Estimates, from a fitted model

Columns: ML-estimated elastic constant C33 [GPa]; ML-estimated mean atomic volume [Å³ per atom]; ML-estimated shear modulus [GPa]; ML-estimated formation energy [eV atom⁻¹]; ML-estimated heat conductivity [W/(cm K)]
ZrBe3 250, 11.7, 98, -0.29, 0.44
B0.0816Cr1.9584Se3 110, 19.5, 34.6, -0.68, 0.023
I41/a CsYF4 76, 18.8, 17.7, -3.97, 0.020